Surrogate-model predictions

According to ML-r2SCAN+rVV10, arsenic(0001)/nickel titanate (0001) (remark: this method failed a lab check: work of separation) has a work of interfacial separation of 0.68 J m⁻².
At the ML-r2SCAN+rVV10 level, PdCu3(111)/hafnium digermanide (010) shows a work of interfacial separation of 3.06 J m⁻².
According to ML-r2SCAN+rVV10, LuRh2(110)/Zr2Se(100) has a work of interfacial separation of 2.89 J m⁻².
According to ML-r2SCAN+rVV10, TmIn3(111)/NbBO4(100) (remark: this method failed a lab check: work of separation) has a work of interfacial separation of 1.66 J m⁻².
At the ML-r2SCAN+rVV10 level, Pnma NiSi(011) on P-3m1 Sc2C(01-11) shows a work of interfacial separation of 3.23 J m⁻².
At the ML-r2SCAN+rVV10 level, Fd-3m HfMo2(111) on Fm-3m Li2Te(111) (remark: this method failed a lab check: work of separation) shows a work of interfacial separation of 1.32 J m⁻².
According to ML-r2SCAN+rVV10, platinum(001) on tungsten disilicide (101) (remark: this method has passed no lab check, and failed one on pairs that react) has a work of separation (WoS) of 4.76 J m⁻².
At the ML-r2SCAN+rVV10 level, Co2MnSi(110)/indium antimonide (100) (remark: this method failed a lab check: work of separation) shows a work of interfacial separation of 1.78 J m⁻².
At the ML-r2SCAN+rVV10 level, cesium sulfide (100)/magnesium sulfide (100) shows a work of interfacial separation of 0.26 J m⁻².
At the ML-r2SCAN+rVV10 level, molybdenum monocarbide (11-20)/trinickel boride (010) shows a work of interfacial separation of 4.63 J m⁻².
According to ML-r2SCAN+rVV10, B13C2(0001)/trivanadium silicide (111) has a work of interfacial separation of 4.46 J m⁻².
At the ML-r2SCAN+rVV10 level, rhenium(0001) on zirconium nitride (110) (remark: this method has passed no lab check, and failed one on pairs that react) shows a work of separation (WoS) of 4.06 J m⁻².
According to ML-r2SCAN+rVV10, TiTc(100)/LaCu2(10-11) has a work of interfacial separation of 3.14 J m⁻².
According to ML-r2SCAN+rVV10, CoPt(101)/ditungsten carbide (101) has a work of interfacial separation of 4.04 J m⁻².
According to ML-r2SCAN+rVV10, ZrW2(100)/silver(III) oxide (010) (remark: this method failed a lab check: work of separation) has a work of interfacial separation of 9.95 J m⁻².
According to ML-r2SCAN+rVV10, dimolybdenum nitride (001)/ditantalum boride (001) has a work of interfacial separation of 5.16 J m⁻².